Machine-learning estimates, not calculations

Calculations on Lu substituting for Hf in the first coordination shell of the O interstitial in HfO2 (Pca21) with estimated HSE06 yield a pair binding energy at total charge -3 of 0.07 eV.
Calculations on the complex formed by magnesium incorporated on the zirconium sublattice and a vanadium interstitial defect in m-ZrO2 with estimated HSE06 yield an Eb (Mg_Zr′′ + vanadium_i^× → (Mg_Zr–vanadium_i)′′, energy released on pairing) of 0.54 eV.
Calculations on the Ga_P-V_In complex in zinc-blende InP with ML-predicted HSE06 yield a reaction energy gain for Ga_P(+2) + v_In(0) + h⁺ → Ga_P–v_In(+3) of 3.63 eV.
Calculations on Be at a Ga site paired with a K atom at an interstitial site in β-Ga2O3 with ML-estimated HSE06 yield a binding energy for E_F pinned at the host's own trapped hole's level of 0.23 eV.
With estimated HSE06, we obtain for As at a site normally held by N with an interstitial Na atom as its nearest neighbour in wurtzite AlN (P63mc) a binding energy of the neutral pair of 0.22 eV.
With estimated HSE06, we obtain for an extra N atom between lattice sites and the Si vacancy side by side in diamond cubic Si (Fd-3m) a fixed-charge binding energy (q = 0) of 2.83 eV.
With estimated HSE06, we obtain for N at an interstitial site immediately neighbouring a single P atom replacing Si in α-quartz SiO2 a Fermi-level-dependent binding energy at the conduction band's bottom of 0.28 eV.
Calculations on substitutional Zn on the Ge sublattice paired with Zn at a Ge site in alpha-Ge with ML-estimated HSE06 yield a charge-neutral pair binding energy of -0.11 eV.